Approximate values from a learned model for possibly hypothetical materials (not first-principles results):

Zn3Al (Immm, no. 71) | ML-DFT-r2SCAN | imaginary part of the dielectric constant due to interband transitions at 5 eV: 1.4